amorphous SiO2/HfO2 with an oxide layer of 75% Mg and 25% Y / ML-DFT-r2SCAN (remark: a learned potential made the glass; this method failed a lab check; the HfO2 is largely crystalline) / ΔVT -0.366 V
BaNbAg4Te2Se2 (space group P1) / ML-DFT-r2SCAN / modulus of rigidity (G) 12.1 GPa
crystalline Sr3ZrC4 deposited on amorphous ZrO2 / ML-DFT-r2SCAN (remark: a learned potential made the glass; this method failed a lab check) / metal gate effective work function 3.56 eV
Pb(001) on SiO2(101) (α-cristobalite structure) / ML-r2SCAN+rVV10 with HSE06 band edges / n-SBH 3.37 eV
Ba4Te3HIrS3 (space group P-1) / ML-r2SCAN+rVV10 / electron band mass 0.78 m_0
SrRuGa6 (space group P4/mmm) / ML-DFT-r2SCAN / estimated band gap 0.00 eV
Mg4Zn2CrMoO12 (space group P-1) / ML-DFT-r2SCAN (remark: without LO-TO splitting) / highest-frequency Γ mode without LO–TO splitting 854 cm^-1
β-Al0.25In0.5Ga1.25O3/β-(Al0.375Ga0.625)2O3 interface (substrate: β-Al0.75In0.5Ga0.75O3(010)) / an ML model of a dielectric-dependent hybrid + SOC (remark: this method failed a lab check) / conduction band offset ΔEc (positive if lower in β-Al0.25In0.5Ga1.25O3) 0.93 eV
Be4Sn5As4 (space group F-43m), As vacancy (V(As)) / ML-DFT-HSE06 (remark: further charges may be stable) / (+/0) CTL above the VBM 0.21 eV
CuMg2GaS4 (space group I-4) / ML-DFT-r2SCAN / ion-clamped dielectric constant (r²SCAN) 5.22
monolayer Bi2Te3 contacted by Pb(110) / ML-r2SCAN+rVV10 / work per unit area to rigidly separate the interface 0.45 J/m2
amorphous germanium silicon titanium zinc oxide (Si/(Ge+Si+Ti+Zn) = 0.37, Ti/(Ge+Si+Ti+Zn) = 0.14, Zn/(Ge+Si+Ti+Zn) = 0.09) / ML-r2SCAN+rVV10 (remark: a learned potential made the glass) / Young modulus 55 GPa